crystal; theory; remark; E_c(second layer) - E_c(first layer) [eV]
β-Ga₁.₂₅Al₀.₇₅O₃/β-Al₀.₂₅In₀.₂₅Ga₁.₅O₃, coherently strained to (010)-oriented β-Ga₂O₃; an ML model of a dielectric-dependent hybrid + SOC; this method failed a lab check; -0.78
Pb₀.₅Sr₀.₅ZrO₃/LaLuO₃, coherently strained to (001)-oriented Ba₀.₅Ca₀.₅ZrO₃; an ML model of a dielectric-dependent hybrid + SOC; this method failed a lab check; 2.01
β-Ga₁.₇₅In₀.₂₅O₃/β-AlGa₀.₅In₀.₅O₃, coherently strained to (010)-oriented β-Al₁.₂₅In₀.₅Ga₀.₂₅O₃; an ML model of a dielectric-dependent hybrid + SOC; this method failed a lab check; 0.28
β-Al0.5In0.5GaO3/β-Ga2O3 on β-Al0.75In0.5Ga0.75O3(010); an ML model of a dielectric-dependent hybrid + SOC; this method failed a lab check; 0.02
SrZrO₃/Y₀.₅La₀.₅LuO₃, coherently strained to (001)-oriented KNbO₃; an ML model of a dielectric-dependent hybrid + SOC; this method failed a lab check; 1.64
KSb₀.₅Ta₀.₅O₃/Pb₀.₅Ca₀.₅SnO₃, coherently strained to (001)-oriented Ba₀.₅Pb₀.₅SnO₃; an ML model of a dielectric-dependent hybrid + SOC; this method failed a lab check; -0.58
KNbO₃/Ca₀.₅Sr₀.₅ZrO₃, coherently strained to (001)-oriented GdScO₃; an ML model of a dielectric-dependent hybrid + SOC; this method failed a lab check; 2.65
SrSn₀.₅Hf₀.₅O₃/La₀.₅Bi₀.₅In₀.₅Lu₀.₅O₃, coherently strained to (001)-oriented SrSnO₃; an ML model of a dielectric-dependent hybrid + SOC; this method failed a lab check; -1.27
AgSb₀.₅Nb₀.₅O₃/La₀.₅Bi₀.₅Sc₀.₅In₀.₅O₃, coherently strained to (001)-oriented NaNbO₃; an ML model of a dielectric-dependent hybrid + SOC; this method failed a lab check; 1.03
SrTiO3/Ba0.5Pb0.5TiO3 on SrZrO3(001); an ML model of a dielectric-dependent hybrid + SOC; this method failed a lab check; -0.23
KSb₀.₂₅Ta₀.₇₅O₃/NaSb₀.₅Ta₀.₅O₃, coherently strained to (001)-oriented Ba₀.₅Pb₀.₅TiO₃; an ML model of a dielectric-dependent hybrid + SOC; this method failed a lab check; 0.70
LaScO3/KSbO3 on K0.5Ag0.5TaO3(001); an ML model of a dielectric-dependent hybrid + SOC; this method failed a lab check; -4.04
YInO3/SrSnO3 on KSbO3(001); an ML model of a dielectric-dependent hybrid + SOC; this method failed a lab check; -1.13
La0.5Bi0.5AlO3/LaAl0.75Y0.25O3 on SrTiO3(001); an ML model of a dielectric-dependent hybrid + SOC; this method failed a lab check; 1.79
La₀.₅Y₀.₅Al₀.₇₅In₀.₂₅O₃/SrHfO₃, coherently strained to (001)-oriented SrTiO₃; an ML model of a dielectric-dependent hybrid + SOC; this method failed a lab check; -0.75
BaTiO₃/KSb₀.₂₅Nb₀.₇₅O₃, coherently strained to (001)-oriented CaHfO₃; an ML model of a dielectric-dependent hybrid + SOC; this method failed a lab check; -0.40